Estimates for ideal, clean interfaces

## ScNi2(111) [Fd-3m] on top of GeTe(111) [Fm-3m]
ML-predicted r²SCAN+rVV10 results
remark: this method failed a lab check: work of separation
W_sep: 2.78 J m⁻²

## HfC(100) [Fm-3m] on top of YNi2(111) [Fd-3m]
ML-predicted r²SCAN+rVV10 results
W_sep: 2.54 J m⁻²

## Pd(001) on TaC(001) (rock salt structure)
ML-predicted r²SCAN+rVV10 results
remark: this method has passed no lab check, and failed one on pairs that react
W_sep: 3.32 J m⁻²

## Hf(0001) on LiF(001) (rock salt type)
ML-predicted r²SCAN+rVV10 results
remark: this method failed a lab check: a work of adhesion's change between two substrates
W_sep: 0.54 J m⁻²

## Ag2O3(010) [Fdd2] on top of GaSe(0001) [P6_3/mmc]
ML-predicted r²SCAN+rVV10 results
W_sep: 0.66 J m⁻²

## PaAs2(001) [P4/nmm] on top of RuO2(110) [P4_2/mnm]
ML-predicted r²SCAN+rVV10 results
W_sep: 2.73 J m⁻²

## Fd-3m YNi2(100) on I4/mcm Mo5Si3(100)
ML-predicted r²SCAN+rVV10 results
W_sep: 4.07 J m⁻²

## Zr(10-11) [P6_3/mmc] on top of Sb2Te3(0001) [R-3m]
ML-predicted r²SCAN+rVV10 results
remark: this method failed a lab check: work of separation
W_sep: 2.56 J m⁻²

## TaIr3(100) [Pm-3m] on top of SnTe(111) [Fm-3m]
ML-predicted r²SCAN+rVV10 results
remark: this method failed a lab check: work of separation
W_sep: 2.17 J m⁻²

## YMg(100) [Pm-3m] on top of NbC(100) [Fm-3m]
ML-predicted r²SCAN+rVV10 results
W_sep: 2.33 J m⁻²

## LaCuO3(10-14) [R-3c] on top of ZrB12(110) [Fm-3m]
ML-predicted r²SCAN+rVV10 results
W_sep: 4.53 J m⁻²

## R-3m RbErO2(10-14) on R-3m YOF(0001)
ML-predicted r²SCAN+rVV10 results
W_sep: 0.59 J m⁻²

## SrO2(001) [I4/mmm] on top of Ba2ZnBi2(010) [Ibam]
ML-predicted r²SCAN+rVV10 results
W_sep: 0.52 J m⁻²

## NbGe2(10-10) [P6_222] on top of AlGaAs2(100) [P-4m2] [zincblende (110)]
ML-predicted r²SCAN+rVV10 results
remark: this method failed a lab check: work of separation
W_sep: 1.46 J m⁻²

## Pm-3n V3Si(110) on Pm-3m TlCl(110)
ML-predicted r²SCAN+rVV10 results
remark: this method failed a lab check: work of separation
W_sep: 1.55 J m⁻²

## Al(111) on TaN-ended TaN(10−11) (tungsten carbide structure)
ML-predicted r²SCAN+rVV10 results
remark: this method has passed no lab check, and failed one on pairs that react
W_sep: 2.92 J m⁻²

## Zn(0001) on BaO-terminated BaSnO3(001) (cubic perovskite type)
ML-predicted r²SCAN+rVV10 results
remark: this method failed a lab check: a work of adhesion's change between two substrates
W_sep: 0.86 J m⁻²

## P213 PdGa(110) on Fm-3m K2Te(111)
ML-predicted r²SCAN+rVV10 results
remark: this method failed a lab check: work of separation
W_sep: 0.58 J m⁻²

## P-62m Pd2Ge(10-10) on Fm-3m CdO(100)
ML-predicted r²SCAN+rVV10 results
remark: this method failed a lab check: work of separation
W_sep: 1.76 J m⁻²

## TbHg(100) [Pm-3m] on top of NbRh3(100) [Pm-3m]
ML-predicted r²SCAN+rVV10 results
W_sep: 3.95 J m⁻²

## Ca(001) on Y-terminated YB2(0001) (aluminium diboride type)
ML-predicted r²SCAN+rVV10 results
remark: this method has passed no lab check, and failed one on pairs that react
W_sep: 1.27 J m⁻²

## ZrPtGe(100) [Pnma] on top of Co(110) [Fm-3m]
ML-predicted r²SCAN+rVV10 results
W_sep: 4.33 J m⁻²

## I4/mmm SrGa4(103) on Cmcm VB(111)
ML-predicted r²SCAN+rVV10 results
W_sep: 2.43 J m⁻²

## Al(111) on Sc-terminated ScB2(0001) (aluminium diboride type)
ML-predicted r²SCAN+rVV10 results
remark: this method has passed no lab check, and failed one on pairs that react
W_sep: 2.75 J m⁻²

## P-6m2 WC(10-10) on R-3m PdCoO2(0001)
ML-predicted r²SCAN+rVV10 results
W_sep: 5.14 J m⁻²

## RbLaSe2(10-14) [R-3m] on top of Na4OI2(001) [I4/mmm]
ML-predicted r²SCAN+rVV10 results
W_sep: 0.43 J m⁻²

## Al(111) [Fm-3m] on top of Ag2F(01-11) [P-3m1]
ML-predicted r²SCAN+rVV10 results
W_sep: 1.99 J m⁻²

## I41md NbAs(103) on P4/nmm LaCuOS(001)
ML-predicted r²SCAN+rVV10 results
remark: this method failed a lab check: work of separation
W_sep: 1.38 J m⁻²

## P21/c SrBiO3(010) on Fd-3m ZnGa2O4(110)
ML-predicted r²SCAN+rVV10 results
W_sep: 2.2 J m⁻²

## Cr5B3(101) [I4/mcm] on top of PdCu3(110) [Pm-3m]
ML-predicted r²SCAN+rVV10 results
W_sep: 4.01 J m⁻²

## Fm-3m ScSe(100) on R-3m MgB9N(0001)
ML-predicted r²SCAN+rVV10 results
remark: this method failed a lab check: work of separation
W_sep: 1.36 J m⁻²

## WSi2(101) [I4/mmm] on top of ZrSi2(001) [Cmcm]
ML-predicted r²SCAN+rVV10 results
W_sep: 2.81 J m⁻²